Te$_{0.62}$Ga$_{0.21}$Hf$_{0.17}$ glass / ML-r²SCAN+rVV10 (remark: a learned potential made the glass) / formation energy: -0.4 eV/atom
Hf15TcO32 in P1, (1-31) surface / ML-r2SCAN / ionization potential: 5.7 eV
TiMn$_{3}$RuP$_{4}$ (titanium manganese ruthenium phosphide) in Pmc2$_{1}$, No. 26 / ML-r²SCAN+rVV10 / bulk modulus: 119 GPa
Pd$_{3}$Sr on an a-HfO$_{2}$ substrate, with 4.5 interfacial O atoms per nm² / ML-r2SCAN (remark: a learned potential made the glass; this method failed a lab check) / effective work function: 4.8 eV